Surrogate-model predictions

P4/mmm FeNi(101) on R-3m PdCoO2(01-15) / ML-r2SCAN+rVV10 / work of separation W_sep 3.18 J/m2
Pb(110) [Fm-3m] deposited on BaPbO3(121) [Imma] / ML-r2SCAN+rVV10 (remark: this method failed a lab check: work of separation) / work of separation W_sep 1.42 J/m2